Surrogate-model predictions

2H-MoS2 (space group No. 194), O_S-Ni_i by ML-estimated HSE06 hybrid DFT → binding energy for O_S^0 + Ni_i^+1 → (O_S–Ni_i)^+1 (positive = bound) 0.14 eV
rutile GeO2 (space group P42/mnm), As on Ge's site next to interstitial C by surrogate HSE06 hybrid DFT → binding energy for Fermi energy at mid-gap (positive = bound) -0.18 eV
ordered Hf0.5Zr0.5O2 (space group No. 7), B_Zr-Cd_Zr, ordered arrangement of the alloy atoms by ML-HSE06 hybrid DFT → binding energy for Fermi energy at mid-gap (positive = bound) 0.18 eV
sapphire (Al2O3), Se_O-H_i by ML-predicted HSE06 hybrid DFT → binding energy for Se_O^+2 + H_i^+1 → (Se_O–H_i)^+3 (positive = bound) -0.36 eV
diamond cubic Si (space group Fd-3m), Al on Si's site next to Zn on Si's site by ML-HSE06 hybrid DFT → binding energy for Al_Si^-1 + Zn_Si^+1 → (Al_Si–Zn_Si)^0 (positive = bound) 1.16 eV
monoclinic Ga2O3, Si_Ga-Y_Ga by surrogate HSE06 hybrid DFT → binding energy for Si_Ga^+1 + Y_Ga^0 → (Si_Ga–Y_Ga)^+1 (positive = bound) 0.1 eV
baddeleyite-type HfO2, Li_i-O_i by ML-HSE06 hybrid DFT (remark: shallow levels aren't counted) → (+1/−1) CTL above the VBM 2.12 eV
cubic BAs (space group No. 216), In_B-V_As by ML-predicted HSE06 hybrid DFT → binding energy for In_B^0 + V_As^0 → (In_B–V_As)^0 (positive = bound) 2.29 eV
anatase (TiO2), Sn_Ti-Ti_O by ML-HSE06 hybrid DFT → binding energy for neutral defects (positive = bound) 0.42 eV
w-AlN, Nb_Al-Sn_Al by surrogate HSE06 hybrid DFT (remark: shallow levels aren't counted) → (+1/0) CTL below the CBM 1.6 eV
α-quartz SiO2 (space group No. 154), Ca_Si-S_O by ML-HSE06 hybrid DFT (remark: shallow levels aren't counted) → (−1/−2) CTL below the CBM 3.23 eV
wurtzite ZnO, As_O-Zn_i by surrogate HSE06 hybrid DFT → binding energy for Fermi energy at mid-gap (positive = bound) 1.45 eV
Ge (space group Fd-3m), Pd migration by the interstitial mechanism, diamond-cubic, charge +1 by ML-HSE06 hybrid DFT → migration barrier 0.15 eV
garnet Al5Y3O12, vanadium diffusing interstitially, +3 charge state by ML-predicted HSE06 hybrid DFT → migration barrier 1.15 eV
monoclinic ZrO2 (space group No. 14), Ba_Zr-H_i by estimated HSE06 hybrid DFT → binding energy for Ba_Zr^0 + H_i^+1 → (Ba_Zr–H_i)^+1 (positive = bound) 0.43 eV
NiSi2 (space group Fm-3m), O migration by the vacancy mechanism, fluorite-type, on Ni's site, paired with a vacancy of Ni by estimated r2SCAN meta-GGA → migration barrier 2.89 eV
α-GaN, F_N-Y_Ga by ML-HSE06 hybrid DFT → binding energy for F_N^+2 + Y_Ga^0 → (F_N–Y_Ga)^+2 (positive = bound) 0.51 eV
cubic Sc2O3 (space group Ia-3), vacancy of Sc next to interstitial Cr by estimated HSE06 hybrid DFT → binding energy for V_Sc^0 + Cr_i^+2 → (V_Sc–Cr_i)^+2 (positive = bound) 3.18 eV
ZnGaInO4 (space group No. 10), Li_Zn-Sc_In, ordered arrangement of the alloy atoms by estimated HSE06 hybrid DFT → binding energy for Fermi energy at mid-gap (positive = bound) 0.02 eV
rutile SnO2 (space group No. 136), N_O-H_i by estimated HSE06 hybrid DFT → binding energy for N_O^0 + H_i^+1 → (N_O–H_i)^+1 (positive = bound) 0.11 eV
cubic GaSb, Ag_Ga-P_Sb by estimated HSE06 hybrid DFT (remark: shallow levels aren't counted) → (0/−1) CTL above the VBM 0.1 eV
4H-SiC, Bi_C-Ti_Si by ML-estimated HSE06 hybrid DFT (remark: shallow levels aren't counted) → (0/−1) CTL below the CBM 0.48 eV
cuprite (Cu2O), Si_O-Fe_i by surrogate HSE06 hybrid DFT → binding energy for Si_O^0 + Fe_i^+2 → (Si_O–Fe_i)^+2 (positive = bound) 0.88 eV
zircon-type ZrSiO4, oxygen-vacancy-assisted migration of oxygen-site arsenic, +3 charge state by ML-predicted r2SCAN meta-GGA → migration barrier 2.58 eV